Rough figures, taken from calculations and perturbed at random.

If you need the binding energy (positive if they attract) (between neutral defects) for S on P's site next to Zn on In's site in zinc-blende InP (F-43m), approximate HSE gives 2.06 eV.
The approximate HSE binding energy (positive if they attract) (between neutral defects) for Li on Ga's site next to interstitial Li in wurtzite GaN (P63mc) is 3.75 eV.
For a system consisting of the complex formed by an interstitial cobalt atom and indium at a substitutional site in diamond cubic silicon (Fd-3m), the approximate HSE binding energy (positive if they attract) (between neutral defects) is 1.00 eV.
The predicted binding energy (positive if they attract) (between neutral defects) for the complex formed by a lanthanum-site vacancy and silicon replacing aluminum in rhombohedral perovskite lanthanum aluminate (remark: the host may rearrange around Si_Al–v_La(0)), using approximate HSE, is 4.9 eV.
In the case of the complex formed by an interstitial lithium atom and a hafnium-site vacancy in monoclinic hafnium oxide (P2<sub>1</sub>/c) (remark: the host may rearrange around v_Hf–Li_i(0); the host may rearrange around v_Hf(0)), the binding energy (positive if they attract) (between neutral defects) from approximate HSE is 5.79 eV.
The approximate HSE functional places the binding energy (positive if they attract) (between neutral defects) for the complex formed by a silicon-site vacancy and aluminum replacing silicon in 3C-silicon carbide (F-43m) (remark: Al_Si–v_Si(0) can rearrange into a lower defect; Al_Si–v_Si can rearrange into a lower defect; Al_Si(0) may not be converged; v_Si can rearrange into a lower defect) at about -0.19 eV.
Turning to the complex formed by silicon replacing indium and magnesium replacing indium in zinc-blende indium phosphide (F-43m), the approximate HSE binding energy (positive if they attract) (between neutral defects) amounts to about 1.50 eV.
Note on Mg on Zr's site next to Y on Zr's site in monoclinic ZrO2 (P21/c): binding energy (positive if they attract) (between neutral defects) with approximate HSE is 0.63 eV.
For a system consisting of the complex formed by magnesium replacing aluminum and hafnium replacing aluminum in rhombohedral perovskite lanthanum aluminate, the approximate HSE binding energy (positive if they attract) (between neutral defects) is about 5.02 eV.
Within approximate HSE, the binding energy (positive if they attract) (between neutral defects) for the complex formed by an oxygen-site vacancy and yttrium replacing zirconium in zircon (ZrSiO<sub>4</sub>) comes to 4.18 eV.
The binding energy (positive if they attract) (between neutral defects) that approximate HSE assigns to the complex formed by sulfur replacing nitrogen and oxygen replacing nitrogen in wurtzite gallium nitride is -0.27 eV.
Here the binding energy (positive if they attract) (between neutral defects) for Cl on S's site next to N on S's site in 2H-MoS2 (P63/mmc) is given by approximate HSE as about 1.52 eV.
For Si on Zr's site next to Si on Zr's site in monoclinic ZrO2 (P21/c), the binding energy (positive if they attract) (between neutral defects) expected from approximate HSE is about 1.0 eV.
We report the approximate HSE binding energy (positive if they attract) (between neutral defects) for Mg on Si's site next to O on C's site in 4H-SiC (P63mc) as 6.1 eV.
The short answer is that the approximate HSE binding energy (positive if they attract) (between neutral defects) for Li on Ga's site next to Zn on Ga's site in beta-Ga2O3 (C2/m) is about 1.62 eV.
